| Formula | Space group | Case | Theory | Remark | Result |
|---|---|---|---|---|---|
| orthorhombic La<sub>3</sub>CuO<sub>2</sub>S<sub>3</sub> | Pnma, no. 62 | As incorporated on the S sublattice (As<sub>S</sub>) | ML-HSE06 | further charges may be stable | (1−/0) defect level above the top of the valence band 0.7 eV |
| tetragonal lanthanum vanadate (LaVO<sub>4</sub>) | I4<sub>1</sub>/a, no. 88 | La diffusion via vacancies, ion charge: 3, path: the easiest | ML-HSE06 on a learned potential's paths | - | E<sub>m</sub> 2.4 eV |
| MgGeSb2 | I-42d | (110) surface | ML-r2SCAN+D4 | - | ionisation energy 5.0 eV |
| kesterite Ag<sub>2</sub>ZnSiSe<sub>4</sub> | - | Al incorporated on the Zn sublattice (Al<sub>Zn</sub>) | ML-r2SCAN with HSE06 band edges | further charges may be stable | (0/1+) defect level above the top of the valence band 1.9 eV |
| BaNbRhAs2 | Pc | - | ML-r2SCAN | - | predicted E<sub>g</sub> 0.0 eV |
| PtOI2 | P21/m | (102) surface | ML-r2SCAN+rVV10 | - | surface energy σ 0.3 J/m^2 |
| cubic RbI(110)/orthorhombic Ca<sub>2</sub>GeO<sub>4</sub>(010) stack | - | - | ML-r2SCAN+rVV10 with HSE06 band edges | - | valence band offset ΔE<sub>v</sub> (positive if lower in Ca<sub>2</sub>GeO<sub>4</sub>) 0.8 eV |
| melt-quenched amorphous titanium phosphorus silicon oxide (P/(Ti+P+Si) = 0.35, Si/(Ti+P+Si) = 0.28) | - | - | ML-r2SCAN | a learned potential made the glass | zero-frequency dielectric constant 8 |
| ZnO(10−10)–NiAl(110) interface | - | - | ML-r2SCAN+rVV10 | this method failed a lab check | work of separation W<sub>sep</sub> 1.7 J/m^2 |
| hexagonal Sc<sub>5</sub>Zr<sub>3</sub>O | P6<sub>3</sub>/mcm, no. 193 | O<sub>i</sub> migration, path: the easiest | ML-r2SCAN on a learned potential's paths | - | E<sub>m</sub> 1.6 eV |
| monoclinic AgS<sub>2</sub> | P2<sub>1</sub>/c, no. 14 | - | ML-r2SCAN+rVV10 | - | incompressibility 47 GPa |
| orthorhombic ordered Hg<sub>0.2</sub>Zn<sub>0.8</sub>Te<sub>0.8</sub>Se<sub>0.2</sub> | Imm2, no. 44 | neutral Se vacancy (V<sub>Se</sub>), under selenium-rich conditions | ML-r2SCAN+rVV10 | - | formation enthalpy 2.3 eV |